junction between SrSnO₃ and PbHfO₃ on a (001) PrScO₃ substrate
functional: an ML model of a dielectric-dependent hybrid+SOC
remark: this method failed a lab check
hole barrier from the first layer into the second: -1.45 eV

junction between AgTaO₃ and SrHfO₃ on a (001) BaSnO₃ substrate
functional: an ML model of a dielectric-dependent hybrid+SOC
remark: this method failed a lab check
hole barrier from the first layer into the second: 0.99 eV

junction between SrHfO₃ and LaScO₃ on a (001) PrScO₃ substrate
functional: an ML model of a dielectric-dependent hybrid+SOC
remark: this method failed a lab check
hole barrier from the first layer into the second: -0.54 eV

junction between SrHfₓSn₁₋ₓO₃ (x = 0.5) and NaSbO₃ on a (001) NdGaO₃ substrate
functional: an ML model of a dielectric-dependent hybrid+SOC
remark: this method failed a lab check
hole barrier from the first layer into the second: 0.34 eV

AgNbO3/Sr0.5Ca0.5Sn0.25Ti0.75O3 on BaZr0.5Sn0.5O3(001)
functional: an ML model of a dielectric-dependent hybrid+SOC
remark: this method failed a lab check
hole barrier from the first layer into the second: 0.65 eV

junction between β-Al₁.₂₅In₀.₂₅Ga₀.₅O₃ and β-AlₓIn₁₋ₓGaO₃ (x = 0.75) on a (2̄01) β-Al₀.₂₅Ga₁.₇₅O₃ substrate
functional: an ML model of a dielectric-dependent hybrid+SOC
remark: this method failed a lab check
hole barrier from the first layer into the second: -0.17 eV

AgTa0.75Nb0.25O3/Sr0.5Ca0.5Hf0.25Sn0.75O3 on GdScO3(001)
functional: an ML model of a dielectric-dependent hybrid+SOC
remark: this method failed a lab check
hole barrier from the first layer into the second: 1.31 eV

β-Al0.75In0.25GaO3/β-Al0.75Ga1.25O3 on β-Al0.5Ga1.5O3(010)
functional: an ML model of a dielectric-dependent hybrid+SOC
remark: this method failed a lab check
hole barrier from the first layer into the second: 0.01 eV

junction between PbHfₓSn₁₋ₓO₃ (x = 0.25) and LaScO₃ on a (001) SrTiO₃ substrate
functional: an ML model of a dielectric-dependent hybrid+SOC
remark: this method failed a lab check
hole barrier from the first layer into the second: 0.57 eV

junction between β-AlInₓGa₁₋ₓO₃ (x = 0.25) and β-(InₓGa₁₋ₓ)₂O₃ (x = 0.125) on a (2̄01) β-Al₀.₇₅Ga₁.₂₅O₃ substrate
functional: an ML model of a dielectric-dependent hybrid+SOC
remark: this method failed a lab check
hole barrier from the first layer into the second: -0.20 eV

junction between LaAlₓIn₁₋ₓO₃ (x = 0.5) and KNbₓSb₁₋ₓO₃ (x = 0.25) on a (001) PrScO₃ substrate
functional: an ML model of a dielectric-dependent hybrid+SOC
remark: this method failed a lab check
hole barrier from the first layer into the second: 0.21 eV

β-Al0.25In0.5Ga1.25O3/β-AlGaO3 on β-Ga2O3(010)
functional: an ML model of a dielectric-dependent hybrid+SOC
remark: this method failed a lab check
hole barrier from the first layer into the second: 0.15 eV